{"formula": "RuAl (110) on TeO₂ (100)", "xc": "ML-r²SCAN+rVV10 with HSE06 band edges", "electron barrier [eV]": 1.98}
{"formula": "Os (0001) on BaO (110)", "xc": "ML-r²SCAN+rVV10 with HSE06 band edges", "electron barrier [eV]": 0.90}
{"formula": "V (110) on SrF₂ (110)", "xc": "ML-r²SCAN+rVV10 with HSE06 band edges", "electron barrier [eV]": 2.38}
{"formula": "Ag(111) on NaTaO3(001) (orthorhombic perovskite structure)", "xc": "ML-r²SCAN+rVV10 with HSE06 band edges", "electron barrier [eV]": 0.27}
{"formula": "Ag (001) on MgCO₃ (10−14)", "xc": "ML-r²SCAN+rVV10 with HSE06 band edges", "electron barrier [eV]": 2.45}
{"formula": "Fe (110) on La₂SiO₅ (100)", "xc": "ML-r²SCAN+rVV10 with HSE06 band edges", "electron barrier [eV]": 2.27}
{"formula": "In (101) on BaO-terminated BaSnO₃ (001)", "xc": "ML-r²SCAN+rVV10 with HSE06 band edges", "electron barrier [eV]": -0.46}
{"formula": "Rh (001) on CaTiO₃ (001)", "xc": "ML-r²SCAN+rVV10 with HSE06 band edges", "electron barrier [eV]": 0.55}
{"formula": "Ir (111) on Al₂SiO₅ (001)", "xc": "ML-r²SCAN+rVV10 with HSE06 band edges", "electron barrier [eV]": 4.20}
{"formula": "Sb (0001) on AlN (10−10)", "xc": "ML-r²SCAN+rVV10 with HSE06 band edges", "electron barrier [eV]": 3.17}
{"formula": "Al(001) on PbWO4(001) (scheelite structure)", "xc": "ML-r²SCAN+rVV10 with HSE06 band edges", "electron barrier [eV]": 0.94}
{"formula": "In (101) on SnO₂ (101)", "xc": "ML-r²SCAN+rVV10 with HSE06 band edges", "electron barrier [eV]": -0.29}
{"formula": "Cd (0001) on YF₃ (010)", "xc": "ML-r²SCAN+rVV10 with HSE06 band edges", "electron barrier [eV]": 3.36}
{"formula": "Ba(110) on MgF2(100) (rutile structure)", "xc": "ML-r²SCAN+rVV10 with HSE06 band edges", "electron barrier [eV]": 1.09}
{"formula": "Ti(0001) on CaF2(111) (fluorite structure)", "xc": "ML-r²SCAN+rVV10 with HSE06 band edges", "electron barrier [eV]": 2.44}
{"formula": "Sb (0001) on Mg₂SiO₄ (100)", "xc": "ML-r²SCAN+rVV10 with HSE06 band edges", "electron barrier [eV]": 4.32}